Estimates, from a fitted model

# ML-estimated volume per atom [Å³]; ML-estimated highest phonon frequency [cm⁻¹]; ML-estimated Debye temperature [kelvins]
Mg2CsF5 is 15.3 590 367
GePt3 is 14.8 210 237
Cd3ClO4P (P213) is 15.1 910 269
BaNa0.94Tl0.06SbS3 is 27 340 206
MgHfCl6 is 25 380 200
K2Ca2Al2CrO9 is 15.0 930 434
K3InN8 is 16.9 1900 286
Zn4LuY3O10 is 13.1 670 433
Pd3Cs4Rb2N12O24 (P21/c) is 16.3 1500 202
MnSMoO6 is 13.8 1100 315
Gd4GaBiS9 (Aea2) is 22 380 258
NiInCa3O6 is 12.4 640 436
Sr4SbFeAs4O15 is 15.4 870 344
CdSr2S3 is 25 280 272
Na2Au2O3F6 is 14.1 780 217
TaH6C2Cl3S2 (P-1) is 15.8 3000 184
CuLi2H12Se2O14 is 9.6 2900 374
AgCrAs6Se11 is 24 300 192
V2BaSe6 is 26 340 173
Ba2.95Sr0.05Bi1.06N0.97O0.05 is 34 400 154
MnRbAsS3 is 27 410 198
CrI20O14Sb2Sr12 is 29 630 171
AgEuW1.98S0.02O8 is 13.1 940 304
Li9AsAg3SeF4O is 12.7 560 356